Rough figures, taken from calculations and perturbed at random

With approximate HSE06, we obtain for a nearest-neighbor pair of a Mg_Si substitution and a Be_Si substitution in 4H-SiC a pair binding energy for a Fermi level at the valence band's top of 0.61 eV.